# Approximate values from a learned model for known or invented materials

With ML-r²SCAN+U, we obtain for Ba₃CoP₂O₉ (P3̄m1) a bulk modulus B_0 of 130 GPa.